A fitted model's guesses for materials that may not exist (not first-principles results).

Ru2Ga3 (I4/mmm), neutral Ru vacancy, Ru-rich; ML-DFT-r2SCAN; formation energy E_f 0.83 eV
NaBa3Te3Br (P4/mmm, #123), neutral Br vacancy (V(Br)), Br-rich; ML-r2SCAN+rVV10; formation energy E_f 4.30 eV
AlAs (P6_3mc, #186), neutral As vacancy (V(As)), As-rich; ML-r2SCAN+rVV10; formation energy E_f 4.72 eV
BeSiPON3 (P2_1/m, #11), neutral O vacancy (V(O)), O-rich; ML-DFT-r2SCAN; formation energy E_f 5.64 eV
Ni3Pd4Cu (R-3m, #166), neutral Cu vacancy (V(Cu)), Cu-rich; ML-DFT-r2SCAN; formation energy E_f 1.10 eV
Cu2(NO4)F (C2/c, #15), neutral F vacancy (V(F)), F-rich; ML-DFT-r2SCAN; formation energy E_f 2.65 eV
Ba2IrCuN (P4/mmm, #123), neutral N vacancy (V(N)), N-rich; ML-DFT-r2SCAN; formation energy E_f 2.95 eV
Er2ScSi3 (C2), neutral Er vacancy, Er-rich; ML-r2SCAN+rVV10; formation energy E_f 3.92 eV
Be15VS16 (R3m, #160), neutral S vacancy (Vac(S)), S-rich; ML-r2SCAN+rVV10; formation energy E_f 4.74 eV
YVN2 (Pnma, #62), neutral N vacancy (Vac(N)), N-rich; ML-DFT-r2SCAN; formation energy E_f 2.71 eV
Cs2NaBi (P6_3/mmc, #194), neutral Bi vacancy (V(Bi)), Bi-rich; ML-r2SCAN+rVV10; formation energy E_f 2.53 eV
BaGa2As2 (P2_1/c, #14), neutral As vacancy (V(As)), As-rich; ML-DFT-r2SCAN; formation energy E_f 2.81 eV
PtAs2 (R-3m, #166), neutral As vacancy (V(As)), As-rich; ML-DFT-r2SCAN; formation energy E_f 2.57 eV
Ag2CdSiTeSe3 (Cm, #8), neutral Ag vacancy (V(Ag)), Ag-rich; ML-DFT-r2SCAN; formation energy E_f 0.21 eV
Ti2Cu2Ru5Pt5 (P-1, #2), neutral Ru vacancy (V(Ru)), Ru-rich; ML-DFT-r2SCAN; formation energy E_f 1.47 eV
La2Pd2Au3 (C2/m, #12), neutral La vacancy (V(La)), La-rich; ML-DFT-r2SCAN; formation energy E_f 3.66 eV